Approximate values from a learned model for real and hypothetical materials:

[ML-r²SCAN+rVV10] amorphous Sb14As6Se75S5 (remark: a learned potential made the glass): modulus of elasticity = 14.8 GPa
[ML-r²SCAN+rVV10] amorphous Te-Zr-As-Sb (21 at.% Zr, 14 at.% As and 10 at.% Sb, balance Te) (remark: a learned potential made the glass): modulus of elasticity = 27.5 GPa
[ML-DFT (r2SCAN)] Co-Ti-Zr glass (12 at.% Ti and 12 at.% Zr, balance Co) (remark: a learned potential made the glass; the modulus is about 15% above a fully relaxed glass's): modulus of elasticity = 137 GPa
[ML-r²SCAN+rVV10] amorphous silicon boron lutetium oxide (Si₀.₅₅B₀.₃₆Lu₀.₀₉O₁.₇₇₅) (remark: a learned potential made the glass): modulus of elasticity = 50.9 GPa
[ML-r²SCAN+rVV10] amorphous Zr60Y31Ti9 oxide (remark: a learned potential made the glass): modulus of elasticity = 131 GPa
[ML-r²SCAN+rVV10] amorphous Ti52La32Hf16 oxide (remark: a learned potential made the glass): modulus of elasticity = 108 GPa
[ML-r²SCAN+rVV10] amorphous indium hafnium tin oxide (In₀.₅Hf₀.₃₇Sn₀.₁₃O₁.₇₅) (remark: a learned potential made the glass): modulus of elasticity = 122 GPa
[ML-r²SCAN+rVV10] amorphous Te-As-W (39 at.% As and 15 at.% W, balance Te) (remark: a learned potential made the glass): modulus of elasticity = 26.3 GPa
[ML-r²SCAN+rVV10] amorphous Te17Ga20Se63 (remark: a learned potential made the glass): modulus of elasticity = 21.3 GPa
[ML-r²SCAN+rVV10] amorphous (Ge₀.₅₁Hf₀.₃₄Si₀.₁₅)O₂ (remark: a learned potential made the glass): modulus of elasticity = 76 GPa
[ML-r²SCAN+rVV10] amorphous Se-As-In-P (14 at.% As, 13 at.% In and 11 at.% P, balance Se) (remark: a learned potential made the glass): modulus of elasticity = 19.9 GPa
[ML-r²SCAN+rVV10] amorphous aluminum magnesium hafnium oxide (Al₀.₆₇Mg₀.₂₃Hf₀.₁O₁.₄₃₅) (remark: a learned potential made the glass): modulus of elasticity = 146 GPa
[ML-r²SCAN+rVV10] amorphous Y₂₁.₃Hf₁₉.₆O₃₄.₉N₂₄.₂ (remark: a learned potential made the glass): modulus of elasticity = 127 GPa
[ML-r²SCAN+rVV10] amorphous B₂₅.₄La₁₅.₅Si₂.₁O₃₉.₉N₁₇.₁ (remark: a learned potential made the glass): modulus of elasticity = 72 GPa
[ML-r²SCAN+rVV10] amorphous Zr-Y-O (cation ratio Zr:Y = 89:11) (remark: a learned potential made the glass): modulus of elasticity = 138 GPa
[ML-r²SCAN+rVV10] amorphous silicon yttrium oxide (Si₀.₅₁Y₀.₄₉O₁.₇₅₅) (remark: a learned potential made the glass): modulus of elasticity = 93 GPa
[ML-r²SCAN+rVV10] amorphous Si₂₄.₇Al₁₂.₇O₅₀.₇N₁₁.₉ (remark: a learned potential made the glass): modulus of elasticity = 116 GPa
[ML-r²SCAN+rVV10] amorphous tin indium zinc gallium oxide (Sn₀.₆₁In₀.₂₁Zn₀.₁₁Ga₀.₀₇O₁.₇₅) (remark: a learned potential made the glass): modulus of elasticity = 122 GPa
[ML-r²SCAN+rVV10] amorphous tin germanium indium oxide (Sn₀.₄₂Ge₀.₃₅In₀.₂₃O₁.₈₈₅) (remark: a learned potential made the glass): modulus of elasticity = 102 GPa
[ML-DFT (r2SCAN)] Pd-Zr glass (44 at.% Zr, balance Pd) (remark: a learned potential made the glass; the modulus is about 15% above a fully relaxed glass's): modulus of elasticity = 85 GPa
[ML-r²SCAN+rVV10] amorphous Si67Sr29Ni4 oxynitride with 15% N (remark: a learned potential made the glass): modulus of elasticity = 76 GPa
[ML-r²SCAN+rVV10] amorphous C56Zr21H16O7 at 2.606 g/cm³ (remark: a learned potential made the glass): modulus of elasticity = 254 GPa
[ML-DFT (r2SCAN)] amorphous W-N-Ni (18 at.% N and 13 at.% Ni, balance W) (remark: a learned potential made the glass; the modulus is about 15% above a fully relaxed glass's): modulus of elasticity = 224 GPa
[ML-r²SCAN+rVV10] amorphous Cu69Al31 oxide (remark: a learned potential made the glass): modulus of elasticity = 93 GPa